Machine-learning estimates, not calculations

Q: What does ML-predicted r2SCAN+rVV10 give for a film of antifluorite K2Te(110) on cubic CaS(100)?
A: The W_sep is 0.39 J/m².

Q: What does ML-predicted r2SCAN+rVV10 give for I4/mmm In(110) on P63/mmc Co(0001)?
A: The W_sep is 2.29 J/m².

Task: estimate the ML-predicted r2SCAN+rVV10 result for a film of hexagonal MnBi(10-10) on CsCl-type YbIn(110).
Answer: W_sep 1.28 J/m²

Task: estimate the ML-predicted r2SCAN+rVV10 result for CoAl(110) on NaTaO3(001) (orthorhombic perovskite structure) (remark: this method failed a lab check: a work of adhesion's change between two substrates).
Answer: W_sep 1.03 J/m²

Q: What does ML-predicted r2SCAN+rVV10 give for a film of D022 NbGa3(001) on tetragonal TiAl3(001)?
A: The W_sep is 4.18 J/m².

Task: estimate the ML-predicted r2SCAN+rVV10 result for I4/mmm MoSi2(001) on I-42m Ag2BaGeS4(001) (remark: this method failed a lab check: work of separation).
Answer: W_sep 0.98 J/m²

Q: What does ML-predicted r2SCAN+rVV10 give for a film of cubic Cu3Au(111) on C15 YPt2(111)?
A: The W_sep is 3.15 J/m².

Task: estimate the ML-predicted r2SCAN+rVV10 result for Fd-3m YPt2(110) on Fm-3m CeO2(110) (remark: this method failed a lab check: work of separation).
Answer: W_sep 2.45 J/m²

Q: What does ML-predicted r2SCAN+rVV10 give for Pm-3m Fe4N(100) on P42/n Nb3Si(100)?
A: The W_sep is 4.69 J/m².

Task: estimate the ML-predicted r2SCAN+rVV10 result for a film of hexagonal InN(0001)A on triclinic HfZrO4(001) [baddeleyite (001)].
Answer: W_sep 2.14 J/m²

Q: What does ML-predicted r2SCAN+rVV10 give for Sr(001)/GaN(11−20) (remark: this method failed its lab check)?
A: The W_sep is 1.58 J/m².

Task: estimate the ML-predicted r2SCAN+rVV10 result for C2/m Nb2Se(100) on Ccce AuSn4(001).
Answer: W_sep 1.44 J/m²

Task: estimate the ML-predicted r2SCAN+rVV10 result for Pt3Sn(111)/TaSi2(0001) (remark: this method has passed no lab check, and failed one on pairs that react).
Answer: W_sep 3.86 J/m²

Task: estimate the ML-predicted r2SCAN+rVV10 result for a film of tetragonal TiGa3(101) on cubic Rb2TeCl6(111) (remark: this method failed a lab check: work of separation).
Answer: W_sep 1.08 J/m²

Task: estimate the ML-predicted r2SCAN+rVV10 result for a film of cubic Ir(100) on orthorhombic Ru2Si(100).
Answer: W_sep 5.71 J/m²

Q: What does ML-predicted r2SCAN+rVV10 give for Al3Sc(111)/BaO-terminated BaSnO3(001) (remark: this method failed a lab check: a work of adhesion's change between two substrates)?
A: The W_sep is 0.92 J/m².